Rough figures, taken from calculations and perturbed at random

approximate HSE06 gives the F_O-V_O complex in zircon-type HfSiO4 a transition level above valence band (-1/-2) of 6.01 eV.
approximate HSE06 gives substitutional Y on the Ca site next to an empty F lattice site in fluorite CaF2 a transition level above valence band (+2/+1) of 6.71 eV.
approximate HSE06 gives the nearest-neighbour pair of one C atom in place of a host N atom and substitutional P on the N site in wurtzite GaN (P63mc) a +1/0 thermodynamic level (from VBM) of 0.72 eV.
approximate HSE06 gives Hf replacing an Al atom paired with N on the O site in alpha-Al2O3 (R-3c) a +2/+1 ionization level above the VBM of 0.71 eV.
approximate HSE06 predicts that a H interstitial beside La replacing a Zr atom in HfZrO4 (Pc) (an ordered alloy) has a thermodynamic charge transition level (0/-2) from the valence band of 3.98 eV.
approximate HSE06 gives Mg on Hf's site next to N on O's site in polar orthorhombic HfO2 (remark: the host may rearrange around Mg_Hf–N_O(0)) a transition level above valence band (+2/0) of 2.37 eV.
approximate HSE06 gives the F_O-Sc_Mg pair in periclase (MgO) (remark: at or just beyond a band edge in HSE06) a 0/-1 thermodynamic level (from VBM) of 6.45 eV.
approximate HSE06 gives a B atom occupying a C site in 3C-SiC a (+1/0) level measured from the valence band maximum of 0.2 eV.